Exercise 4. Use the fact that the ML-estimated static dielectric constant of TiH<sub>4</sub>Cl<sub>4</sub>O<sub>2</sub> is 5.3. For the model, the cesium titanium platinum oxide Cs2TiPtO6 (I4/m) gets an ML-estimated static relative permittivity of 12.1. MgNb2PdO8 is associated with an ML-estimated static dielectric constant of 15.9.